crystal	space group	method	bulk modulus [GPa]
GeAs2O4	P21/c	ML-r2SCAN meta-GGA	15
LiAsGa	Pmn21, #31	ML-r2SCAN meta-GGA	49
SrCu(SO3)2	P21/c, #14	ML-r2SCAN meta-GGA	46
Sr2Ca2O2TeS	P3m1, #156	ML-r2SCAN meta-GGA	59
Rb2Mn3S4	Ibam, #72	ML-r²SCAN+rVV10	33
Y8Sr3SbSe4	R-3m, #166	ML-r²SCAN+rVV10	49
LuOsC4	Pbam, #55	ML-r2SCAN meta-GGA	229
Sc5MnGa8Co2	R3	ML-r2SCAN meta-GGA	96
monazite neodymium phosphate	-	ML-r2SCAN meta-GGA	122
MoRh3As2	Pmc21	ML-r2SCAN meta-GGA	218
CaSrPd2Al4	P3m1, #156	ML-r2SCAN meta-GGA	52
PdPtAl	P4/nmm, #129	ML-r2SCAN meta-GGA	191
Rb2SI6	Fm-3m, #225	ML-r²SCAN+rVV10	16
Sc5Co4Ni	P4/mmm, #123	ML-r2SCAN meta-GGA	102
Ca2Ga2O5	Pbca	ML-r2SCAN meta-GGA	108
BaCu3Si2	C2/m, #12	ML-r2SCAN meta-GGA	71
BaHf2Pt	R-3m, #166	ML-r2SCAN meta-GGA	58
Y24As13P9Pd16S5	P-3m1, #164	ML-r2SCAN meta-GGA	100
CuCo3O4	R-3m, #166	ML-r²SCAN+U+rVV10	185
Sn4S3Se	Cmmm	ML-r²SCAN+rVV10	56
Rb2KGaF6	P21/c	ML-r2SCAN meta-GGA	40
BaCuSi4O10	P4/ncc	ML-r²SCAN+U	87
Ca2Rh2Fe3	C2/m, #12	ML-r2SCAN meta-GGA	80
C12H8ZnN4	C2/c	ML-r²SCAN+rVV10	13
AmFe2Bi6Pd3Rh	R3, #146	ML-r2SCAN meta-GGA	78
Sr12Ge6C2N	Cmmm, #65	ML-r2SCAN meta-GGA	38
TiP2Se6	Fdd2, #43	ML-r2SCAN meta-GGA	13
SrYCu2	Amm2	ML-r2SCAN meta-GGA	43
Pd7Mn4Bi6	C2/m	ML-r²SCAN+rVV10	89
CrMn2Zn4	C2/m, #12	ML-r2SCAN meta-GGA	86
ZnTe8Pd4Rh8Au	C2/m, #12	ML-r2SCAN meta-GGA	124
Ca2Pd4InZr3	P-4m2, #115	ML-r2SCAN meta-GGA	93